Properties predicted by machine learning for materials that may not exist (not simulated directly).

Fe(110) on Ta-ended TaN(10−12) (tungsten carbide structure) / ML-r2SCAN+rVV10 (remark: this method failed a lab check) / reversible work per unit area to separate the interface into two free surfaces: 4.27 J/m²
Pb(111) on TaN-ended Ta<sub>2</sub>N(−12−11) (ε-Fe2N type) / ML-r2SCAN+rVV10 (remark: this method failed a lab check) / reversible work per unit area to separate the interface into two free surfaces: 1.93 J/m²
TiN(001) on BaO-ended BaZrO<sub>3</sub>(001) (cubic perovskite type) / ML-r2SCAN+rVV10 (remark: this method failed a lab check) / reversible work per unit area to separate the interface into two free surfaces: 0.66 J/m²
Pb(111) on Ga-ended Ti<sub>2</sub>GaC(0001) (211 MAX type) / ML-r2SCAN+rVV10 (remark: this method failed a lab check) / reversible work per unit area to separate the interface into two free surfaces: 1.28 J/m²
Cd(0001) on YSi(111) (CrB structure) / ML-r2SCAN+rVV10 (remark: this method failed a lab check) / reversible work per unit area to separate the interface into two free surfaces: 1.33 J/m²
Pt(001) on NiSi(011) (MnP type) / ML-r2SCAN+rVV10 (remark: this method failed a lab check) / reversible work per unit area to separate the interface into two free surfaces: 4.50 J/m²
Cu<sub>3</sub>Au(111) on Si<sub>2</sub>N<sub>2</sub>O(010) (sinoite type) / ML-r2SCAN+rVV10 (remark: this method failed a lab check) / reversible work per unit area to separate the interface into two free surfaces: 1.65 J/m²
Ni(001) on Sn-ended Zr2SnC(0001) (211 MAX structure) / ML-r2SCAN+rVV10 (remark: this method failed a lab check) / reversible work per unit area to separate the interface into two free surfaces: 3.58 J/m²
Os(0001) on TiSi-ended Ti5Si3(10−11) (Mn5Si3 structure) / ML-r2SCAN+rVV10 (remark: this method failed a lab check) / reversible work per unit area to separate the interface into two free surfaces: 4.60 J/m²
Ir(001) on Sn-ended SrSnO<sub>3</sub>(010) (orthorhombic perovskite type) / ML-r2SCAN+rVV10 (remark: this method failed a lab check) / reversible work per unit area to separate the interface into two free surfaces: 2.33 J/m²
Rh(111) on RuSi(110) (caesium chloride structure) / ML-r2SCAN+rVV10 (remark: this method failed a lab check) / reversible work per unit area to separate the interface into two free surfaces: 4.65 J/m²
Ta(110) on Nb-ended Nb<sub>2</sub>AlC(0001) (211 MAX type) / ML-r2SCAN+rVV10 (remark: this method failed a lab check) / reversible work per unit area to separate the interface into two free surfaces: 5.22 J/m²
Sr(001) on Hf-ended SrHfO<sub>3</sub>(101) (orthorhombic perovskite type) / ML-r2SCAN+rVV10 (remark: this method failed a lab check) / reversible work per unit area to separate the interface into two free surfaces: 1.32 J/m²
Mo(110) on CoSi<sub>2</sub>(110) (fluorite type) / ML-r2SCAN+rVV10 (remark: this method failed a lab check) / reversible work per unit area to separate the interface into two free surfaces: 4.69 J/m²
CuPd(110) on TiSi<sub>2</sub>(010) (C49 structure) / ML-r2SCAN+rVV10 (remark: this method failed a lab check) / reversible work per unit area to separate the interface into two free surfaces: 3.67 J/m²
Cr(110) on NiSi<sub>2</sub>(111) (fluorite type) / ML-r2SCAN+rVV10 (remark: this method failed a lab check) / reversible work per unit area to separate the interface into two free surfaces: 3.51 J/m²
CuAu(101) on ZrO2-ended BaZrO<sub>3</sub>(001) (cubic perovskite type) / ML-r2SCAN+rVV10 (remark: this method failed a lab check) / reversible work per unit area to separate the interface into two free surfaces: 1.04 J/m²
Hf(0001) on PbO(001) (litharge type) / ML-r2SCAN+rVV10 (remark: this method failed a lab check) / reversible work per unit area to separate the interface into two free surfaces: 1.05 J/m²
CuAu(101) on Sr-ended SrMoO3(001) (cubic perovskite structure) / ML-r2SCAN+rVV10 (remark: this method failed a lab check) / reversible work per unit area to separate the interface into two free surfaces: 1.31 J/m²
Al(001) on SrF<sub>2</sub>(110) (fluorite type) / ML-r2SCAN+rVV10 (remark: this method failed a lab check) / reversible work per unit area to separate the interface into two free surfaces: 0.46 J/m²
Ir(001) on B-ended ZrB<sub>2</sub>(0001) (aluminium diboride type) / ML-r2SCAN+rVV10 (remark: this method failed a lab check) / reversible work per unit area to separate the interface into two free surfaces: 5.81 J/m²
Cd(0001) on HfO<sub>2</sub>(−111) (baddeleyite structure) / ML-r2SCAN+rVV10 (remark: this method failed a lab check) / reversible work per unit area to separate the interface into two free surfaces: 0.56 J/m²
Nb(110) on YF<sub>3</sub>(111) (β-YF3 type) / ML-r2SCAN+rVV10 (remark: this method failed a lab check) / reversible work per unit area to separate the interface into two free surfaces: 0.96 J/m²
Al<sub>3</sub>Sc(111) on Sr-ended SrHfO<sub>3</sub>(010) (orthorhombic perovskite type) / ML-r2SCAN+rVV10 (remark: this method failed a lab check) / reversible work per unit area to separate the interface into two free surfaces: 1.03 J/m²
TiAl(101) on VB(101) (CrB type) / ML-r2SCAN+rVV10 (remark: this method failed a lab check) / reversible work per unit area to separate the interface into two free surfaces: 4.20 J/m²
Au(001) on Ti-ended Ti<sub>5</sub>Si<sub>3</sub>(0001) (Mn5Si3 type) / ML-r2SCAN+rVV10 (remark: this method failed a lab check) / reversible work per unit area to separate the interface into two free surfaces: 3.50 J/m²
Pd(001) on LiCl(110) (rock salt type) / ML-r2SCAN+rVV10 (remark: this method failed a lab check) / reversible work per unit area to separate the interface into two free surfaces: 0.78 J/m²
Sc(0001) on ZrO2(001) (tetragonal zirconia structure) / ML-r2SCAN+rVV10 (remark: this method failed a lab check) / reversible work per unit area to separate the interface into two free surfaces: 2.76 J/m²
La(111) on HfC(110) (rock salt type) / ML-r2SCAN+rVV10 (remark: this method failed a lab check) / reversible work per unit area to separate the interface into two free surfaces: 3.83 J/m²
Ca(111) on CaO(001) (rock salt type) / ML-r2SCAN+rVV10 (remark: this method failed a lab check) / reversible work per unit area to separate the interface into two free surfaces: 0.56 J/m²
Mg(0001) on TiO<sub>2</sub>(101) (anatase structure) / ML-r2SCAN+rVV10 (remark: this method failed a lab check) / reversible work per unit area to separate the interface into two free surfaces: 1.11 J/m²
CuZn(110) on KCl(110) (rock salt type) / ML-r2SCAN+rVV10 (remark: this method failed a lab check) / reversible work per unit area to separate the interface into two free surfaces: 0.35 J/m²